Surrogate-model predictions

2H-WSe2 (space group P63/mmc), Ba on W's site next to a vacancy of W | ML-estimated HSE06 | binding energy for Fermi level in the middle of the gap (> 0 is attractive): 2.63 eV